Estimated by a model fitted to DFT

* bixbyite In2O3 in Ia-3, Be-for-In substitution paired with an interstitial vanadium atom: surrogate HSE association energy (isolated defects minus complex) for Fermi energy at mid-gap 2.54 eV
* silicon, nearest-neighbor pair of an extra, interstitial Si atom and interstitial Cu: surrogate HSE06 binding energy (positive if they attract) (Cu_i(+1) + Si_i(0) → Cu_i–Si_i(+1)) 0.86 eV
* wurtzite ZnO, N_O-Na_i complex: surrogate HSE06 fixed-charge binding energy (q = +4) -1.15 eV
* zinc-blende GaSb, single In atom replacing Ga and the H_i defect on neighbouring sites: ML-predicted HSE06 binding energy (positive if they attract) (In_Ga(0) + H_i(+1) → In_Ga–H_i(+1)) 0.05 eV
* Hf0.5Zr0.5O2 in hafnia's polar orthorhombic form, with Hf and Zr in alternate (001) planes, Ti at a site normally held by Hf with the Ca-on-Hf substitution as its nearest neighbour: estimated HSE06 pair binding energy (Ca_Hf(-2) + Ti_Hf(-1) → Ca_Hf–Ti_Hf(-3)) -0.22 eV
* germanium, single Cu interstitial and Te on the Ge sublattice side by side: ML-estimated HSE06 binding energy (positive if they attract) (Fermi level at mid-gap) -0.57 eV
* InGaZnO4 in P2/m, Al substituting for In in the first coordination shell of substitutional I on the O site, an ordered alloy: ML-predicted HSE06 association energy for Al_In(0) + I_O(+2) → Al_In–I_O(+2) 0.62 eV
* zinc-blende GaP, B_Ga-N_P pair: ML-estimated HSE06 binding energy at E_F = the conduction band's bottom -0.13 eV
* monoclinic ZrO2, C on O's site next to In on Zr's site: estimated HSE06 binding energy (positive if they attract) (C_O(+4) + In_Zr(-1) → C_O–In_Zr(+3)) 1.57 eV
* zinc-blende GaAs, complex of Mg in place of one Ga atom and a Sb atom occupying a Ga site: estimated HSE06 binding energy for E_F pinned at mid-gap 0.54 eV
* rutile GeO2, substitutional lanthanum on the germanium sublattice beside carbon at an oxygen site: ML-predicted HSE06 binding energy of the pair in charge state +5 4.37 eV
* monoclinic HfO2, C at an interstitial site as a nearest neighbour of one Na atom in place of a host Hf atom: ML-predicted HSE06 binding energy when E_F lies at the conduction band's bottom -1.22 eV
* theta-Al2O3 in C2/m, N substituting for O beside a Cd atom occupying an Al site: ML-predicted HSE06 reaction energy gain for Cd_Al(+1) + N_O(+2) → Cd_Al–N_O(+3) 1.98 eV
* alpha-quartz SiO2 in P3221, As_Si-Re_Si complex: ML-HSE06 complex binding energy, As_Si(-1) + Re_Si(0) → As_Si–Re_Si(-1) 1 eV
* zinc-blende SiGe in F-43m, complex of gallium in place of one silicon atom and substitutional sodium on the silicon sublattice, an ordered alloy: ML-estimated HSE06 charge-conserving binding energy for Ga_Si(-1) + Na_Si(0) → Ga_Si–Na_Si(-1) 0.12 eV
* diamond, B_C-Cr_i complex: surrogate HSE06 charge-conserving binding energy for B_C(-1) + Cr_i(+1) → B_C–Cr_i(0) 1.52 eV